Approximate values: calculated results with some random noise added.

As for a silicon substitutional on zirconium paired with a titanium substitutional on zirconium (Si_Zr–Ti_Zr) in baddeleyite (ZrO2) (remark: some electrons of Si_Zr–Ti_Zr(-2) may be the host's own; some electrons of Si_Zr–Ti_Zr(-3) may be the host's own), the trap level E_t − E_v (-2/-3) with approximate HSE06 comes out at about 5.41 eV.
Based on approximate PBE0, the trap level E_t − E_v (+2/+1) for a nitrogen substitutional on oxygen paired with a copper interstitial (N_O–Cu_i) in sapphire (Al2O3) is estimated at 2.48 eV.
Approximate r2SCAN trap level E_t − E_v (+2/+1) for a carbon substitutional on nitrogen paired with a boron vacancy defect (C_N–Vac_B) in h-BN (remark: C_N–v_B(+2) can rearrange into a lower defect; C_N–v_B(+1) can rearrange into a lower defect; C_N–v_B can rearrange into a lower defect): 1.32 eV.
With exchange and correlation described by approximate PBE0, the trap level E_t − E_v (+1/0) for a tungsten substitutional on indium paired with a gallium vacancy defect (W_In–Vac_Ga) in Ga1 In1 O4 Zn1 (No. 10, ordered arrangement of the alloy atoms) (remark: W_In–v_Ga(0) can rearrange into a lower defect; W_In–v_Ga can rearrange into a lower defect) is 1.24 eV.
With the approximate HSE06 functional, the trap level E_t − E_v (0/-1) for a rhenium substitutional on molybdenum (Re_Mo) in molybdenite (MoS2) (No. 194) (remark: the donor level of Re_Mo is probably too deep; at or just beyond a band edge in HSE06) works out to 1.1 eV.
The approximate PBE0 data give the trap level E_t − E_v (-2/-3) for N on O's site next to Si on Hf's site in HfSiO4 (I41/amd) as 5.86 eV.
Q: What is the approximate PBE0 trap level E_t − E_v (+3/+2) for Ge on Y's site next to Si on Y's site in cubic Y2O3 (Ia-3)? A: about 1.11 eV.
Our approximate PBE0 estimate of the trap level E_t − E_v (-1/-4) for Si vacancy in HfSiO4 (I41/amd) (remark: v_Si(-4) may not be converged; v_Si can rearrange into a lower defect) is 3.40 eV.
Within the approximate r2SCAN approximation, the trap level E_t − E_v (+7/+5) for a nitrogen substitutional on oxygen paired with an oxygen vacancy defect (N_O–Vac_O) in Hf1 O4 Zr1 (No. 7, ordered arrangement of the alloy atoms) (remark: the host may rearrange around N_O–v_O(+7); N_O–v_O(+7) may not be converged; N_O–v_O(+5) may not be converged; a level of N_O–v_O may be missing) takes the value about 0.18 eV.
In the case of an arsenic substitutional on silicon paired with a gallium substitutional on silicon (As_Si–Ga_Si) in low quartz (SiO2), the trap level E_t − E_v (+1/0) from approximate HSE06 is 0.4 eV.
Evaluating the trap level E_t − E_v (+1/-1) for Mg on Ga's site next to a vacancy of O in beta-Ga2O3 (C2/m) with approximate PBE0 gives about 3.15 eV.
The approximate r2SCAN prediction for the trap level E_t − E_v (+1/0) of a molybdenum substitutional on tungsten paired with a hydrogen interstitial (Mo_W–H_i) in 2H-WSe2 is 0.64 eV.
System: a nitrogen substitutional on oxygen paired with an yttrium substitutional on hafnium (N_O–Y_Hf) in zircon-type HfSiO4; functional: approximate HSE06; trap level E_t − E_v (0/-1): about 1.9 eV.
